Surrogate-model predictions

Formula; Space group; Case; Functional; Remark; Result
m-HfO2; -; nearest-neighbor pair of Se on the O site and a N atom occupying an O site; surrogate HSE06; -; binding energy, neutral complex from neutral partners 0.7 eV
wurtzite GaN; P63mc; N atom at an interstitial site beside a F interstitial; ML-HSE06; shallow levels aren't counted; E(+2/+1) − E_VBM 0.94 eV
diamond; -; O on C's site next to interstitial C; ML-HSE06; -; neutral binding energy 5.34 eV
cubic BN; -; 1NN complex of interstitial Na with the H_i defect; surrogate HSE06; -; binding energy with pair and constituents neutral 3.43 eV